A fitted model's guesses for known or invented materials.

compound & space group & functional & ideal solar conversion efficiency of a 0.5 micron thick PV cell without phonon-assisted absorption [%] \\
\hline
monoclinic WAs$_4$O$_{12}$ & C2/c & ML-r²SCAN+U shifted to the HSE06 gap & 0.6 \\